Estimated by a model fitted to DFT

ML-estimated HSE06 run on germanium, extra, interstitial chlorine atom paired with a lithium atom at an interstitial site finished: binding energy of the pair in charge state 0 = 0.46 eV